{"compound": "orthorhombic Ta2V3B6", "space_group": "Cmmm", "method": "ML-r²SCAN", "spectral width of the indefinite-permittivity range [eV]": 0.000}
{"compound": "orthorhombic Mn8Al4InPd3", "space_group": "Pmma", "method": "ML-r²SCAN", "spectral width of the indefinite-permittivity range [eV]": 0.000}